# Properties predicted by machine learning (not first-principles results)

ML-r²SCAN gives Sc2Mg3Ir in P4/mmm a shear modulus μ of 36.0 GPa.